Surrogate-model predictions

At the ML-predicted r²SCAN+rVV10 level, the cubic Ta₃Al₂C(110)/α-Pt₂Si(112) interface shows a separation work of 4.09 J/m^2.

At the ML-predicted r²SCAN+rVV10 level, the tetragonal CdGeAs₂(110)/trigonal CaMg₂N₂(10-11) interface shows a separation work of 0.61 J/m^2.

According to ML-predicted r²SCAN+rVV10, the cubic PbS(110)/orthorhombic YAlO₃(100) interface has a separation work of 0.8 J/m^2.

At the ML-predicted r²SCAN+rVV10 level, Im-3m Mo(111) on Pm-3m CuAu3(110) shows a separation work of 3.86 J/m^2.

According to ML-predicted r²SCAN+rVV10, the NiAl(110)–Si-terminated Mo₃Si(110) interface (remark: this method has passed no lab check, and failed one on pairs that react) has an ideal work of separation (W_sep) of 3.06 J/m^2.

At the ML-predicted r²SCAN+rVV10 level, the tetragonal Ba₂ZrO₄(001)/cubic KZnF₃(100) interface shows a separation work of 2.13 J/m^2.

At the ML-predicted r²SCAN+rVV10 level, the cubic AlAs(110)/monoclinic La₂Si₂O₇(011) interface shows a separation work of 0.99 J/m^2.

At the ML-predicted r²SCAN+rVV10 level, P42/mnm TaO2(110) on I4/mmm ZrH2(101) shows a separation work of 1.88 J/m^2.